crystal  functional  remark  result
a-HfO₂ with a crystalline WZrC₂ metal gate  ML-r2SCAN  a learned potential made the glass; this method failed a lab check  effective work function (EWF) 4.00 eV
a-Ni₇₁Zr₇B₂₂ (at.%)  ML-r2SCAN  a learned potential made the glass  density ρ 8.23 g/cc